Properties predicted by machine learning for materials that may not exist (not first-principles results):

According to ML-r²SCAN+rVV10, monoclinic Ta₆Nb₃Te₂Se₃ (space group No. 11) has a predicted bandgap of 0.0 eV. At the ML-RPBE level, a (101̄4)-oriented rhombohedral TaVIr₂ surface (space group No. 166) shows an O adsorption energy (RPBE) of -1.7 eV. At the ML-r²SCAN+rVV10 level, tetragonal Rb₂KOBr (space group No. 82) (remark: without LO-TO splitting) shows a highest-frequency Γ mode without LO–TO splitting of 288 1/cm. At the ML-r²SCAN+rVV10 level, the Rh (111)–Ga-terminated Ti₂GaC (0001) (211 MAX structure) interface (remark: this method failed a lab check) shows a reversible work per unit area to separate the interface into two free surfaces of 4.5 J m-2. At the ML-DFT (r2SCAN) level, orthorhombic Fe₃SiC (space group No. 63) shows a Drude plasma energy ħΩ_p of 2.3 eV. At the ML-DFT (r2SCAN) level, tetragonal HfRh₂Pt (space group No. 123) shows a predicted bandgap of 0.0 eV. At the ML-r²SCAN+rVV10 level, tetragonal La₂Bi (space group No. 129) shows a G of 27 GPa. According to ML-hybrid DFT (HSE06), monoclinic Y₂Ag₃BiSe₆ (space group No. 12) has a predicted bandgap of 1.6 eV.